According to ML-r2SCAN+rVV10, Y8Cr2Te5As3Se4 (space group #166) has a plasma frequency of 1.79 eV.
According to ML-DFT (r2SCAN), ThSi6TeIrRh (space group I4mm) has a plasma frequency of 3.23 eV.